orthorhombic Sr2Ru2O7 (space group Ima2) by ML-HSE06 hybrid DFT => predicted E_g 1.66 eV
orthorhombic RbPO3 (space group Pnma) by ML-HSE06 hybrid DFT => predicted E_g 6.71 eV
Pd2AgTe2 (space group Ibam) by ML-HSE06 hybrid DFT => predicted E_g 0.00 eV
orthorhombic RaLi3Mg4AsH10 (space group Immm) by ML-HSE06 hybrid DFT => predicted E_g 2.83 eV
trigonal Ni3W4S8Br6 (space group P312) by ML-HSE06 hybrid DFT => predicted E_g 1.83 eV
monoclinic ordered InAs0.125Sb0.875 (space group Pm) by ML-HSE06 with spin-orbit coupling => predicted E_g 0.04 eV
AgCuS (space group Fddd) by ML-GW (G0W0 from r2SCAN) => predicted E_g 1.00 eV
Ba3CdO4 (space group I4/mcm) by ML-HSE06 hybrid DFT => predicted E_g 2.76 eV
tetragonal Na2Mn2Pd4S (space group I-42m) by ML-HSE06 hybrid DFT => predicted E_g 0.00 eV
KInS2 (space group C2/c) by ML-HSE06 hybrid DFT => predicted E_g 3.16 eV
orthorhombic Mg5VN5 (space group Pbcm) by ML-HSE06 hybrid DFT => predicted E_g 2.78 eV
monoclinic NaTlGa2S3 (space group C2/m) by an ML model of an optimally tuned hybrid with spin-orbit coupling => predicted E_g 2.43 eV
KAl15Tl9GaSb26 (space group P-4) by ML-HSE06 hybrid DFT => predicted E_g 0.54 eV
rhombohedral Ag2GeSeS2 (space group R3m) by ML-HSE06 hybrid DFT => predicted E_g 0.62 eV
Sr3InAsO7 (space group I4mm) by ML-HSE06 hybrid DFT => predicted E_g 2.21 eV
orthorhombic Cu3Te (space group Pmmn) by ML-HSE06 hybrid DFT => predicted E_g 0.00 eV